Machine-learning estimates, not calculations

P21/c LaVO4(001) on R-3m RbLuO2(10-14); estimated r²SCAN+rVV10; ideal work of separation (W_sep) 0.87 J m⁻²
fcc Rh(111)/wurtzite-derived Zn2PN3(100) junction; estimated r²SCAN+rVV10 (remark: this method failed a lab check: work of separation); ideal work of separation (W_sep) 2 J m⁻²